Estimates, from a fitted model

# ML-estimated formation enthalpy [eV per atom]; ML-estimated melting point [K]; ML-estimated linear thermal expansion coefficient [10⁻⁶/K]; ML-estimated hardness [gigapascals]
Cs2Sr3O10: -1.7 1167 29.5 2.2
Ir4Si5: -0.61 1790 8.9 12
Sr4Se3S: -2.4 2244 14.5 1.9
Pb2Zr2Pr2Sr2O13: -2.9 2059 8.2 6.6
BSeBr: -0.34 521 24.1 1.7
Ti0.6Ge0.4O2: -2.7 1692 7.3 10
YbPd2: -0.8 1665 13.7 3.4
Mg2Ce: -0.12 1048 15.8 1.8
CuAs2: -0.07 863 12.3 5.0
Tm0.35Al1.65S3: -1.5 1418 11.0 3.4
AlErKH7: -0.36 962 16.6 3.6
Zn0.3Cd0.7S1.043: -0.8 1588 5.2 1.5
PdSi2: -0.33 1178 11.2 8
Ni2Cl5: -0.9 815 23.6 1.7
Cs2SnBr5.3Cl0.7: -1.5 809 39.7 0.71
NLi4AlS2O8: -2.1 1018 20.4 3.3
Ni2Eu: -0.29 1372 14.1 3.3
TiRb2I6: -1.3 762 38.0 0.76
R-3m Bi1.96In0.04Te1.857S1.142: -0.23 912 16.0 0.9
Hg3Sr2: -0.53 992 25.2 1.4
NiCS3: -0.22 986 15.4 2.9
Pm-3m TiAl1.3Zn1.7: -0.37 1425 13.5 3.8
La3Zn: -0.18 999 10.6 0.8
Pbca TeP2O8: -1.9 1024 11.3 5.4